Estimates, from a fitted model

# ML-estimated c-axis lattice constant [Å]; ML-estimated Debye temperature [kelvins]; ML-estimated atomic volume [Å³]; ML-estimated formation enthalpy [eV/atom]; ML-estimated bulk modulus [GPa]
Ca$_5$LiNb$_4$O$_{15}$ [R-3m, no. 166] | 19.18 509 12.37 -3.15 128
AgTcS$_4$ [I4$_1$/a, no. 88] | 12.07 217 19.84 -0.35 45.7
GdAl$_{1.04}$Si$_{0.96}$ [I4$_1$/amd, no. 141] | 13.82 401 20.2 -0.67 87
ErTiPt11 [I4/mmm] | 8.34 250 15.83 -0.51 231
CeVSi$_3$ [P6$_3$/mmc, no. 194] | 6.20 422 17.28 -0.66 114
Rb2Sr(CS3)2 [R-3m] | 17.65 186 26.4 -0.96 16.8
Ga$_4$C$_3$ [R-3m, no. 166] | 27.87 524 12.61 0.15 143
HoNd2BrO4 [P4/mmm] | 10.77 306 17.53 -3.56 82
TiFeBi0.79Ir0.21MnO6 [P4mm] | 8.27 397 11.73 -2.10 127
LaCdAgN$_2$ [P-3m1, no. 164] | 8.64 297 16.46 -0.52 99
Co0.07Sn0.93O2 [P42/mnm] | 4.229 549 11.69 -1.95 214
CaBeBi2 [I4/mmm] | 12.78 171 26.0 -0.41 41.6
La$_{1.6}$Ba$_{0.4}$CoO$_{4.08}$ [I4/mmm, no. 139] | 18.80 385 13.57 -2.92 127
YNi4.24Ga0.76 [P6/mmm] | 6.16 388 14.06 -0.45 142
Sn0.03Ge0.97Ag6WSe8 [P63mc] | 9.77 150 24.6 -0.25 38.6
Er5Zr3Ni16P12 [P-62m] | 3.558 405 13.62 -1.04 166
CaPt [P-6m2, no. 187] | 3.914 227 21.8 -0.85 82
Nb$_2$P$_{0.3}$As$_{0.7}$C [P6$_3$/mmc, no. 194] | 12.49 533 13.87 -0.78 220
Y$_2$Zn$_2$GeRh [P6$_3$/mmc, no. 194] | 6.63 338 19.12 -0.78 95
Ca$_{0.38}$Sm$_{1.62}$CoO$_4$ [I4/mmm, no. 139] | 14.35 423 12.42 -2.97 152
Lu$_3$Ru$_3$PtGe$_2$ [P-62m, no. 189] | 4.186 268 17.39 -0.79 160
Hf$_6$Te$_2$Os [P-62m, no. 189] | 3.800 244 21.1 -0.66 135
Ca2AgFeO3S [P4/nmm] | 14.51 374 14.66 -2.10 93
CaGe$_2$P$_2$ [P4$_2$mc, no. 105] | 10.94 375 21.2 -0.55 63